Learned estimates of DFT results (not calculations).

[ML-r2SCAN meta-GGA] Cr6Ge6Zr (Amm2), v_Cr (q = 0), Cr-rich: formation energy = 0.75 eV
[ML-r2SCAN meta-GGA] Li2Sn5Sr3 (Cmcm), v_Sn (q = 0), Sn-rich: formation energy = 1.18 eV
[ML-r2SCAN meta-GGA] AgCuHfSe3 (Cmcm), v_Cu (q = 0), Cu-rich: formation energy = 0.20 eV
[ML-r2SCAN meta-GGA] N2Sr2Zn (I4/mmm), v_N (q = 0), N-rich: formation energy = 1.80 eV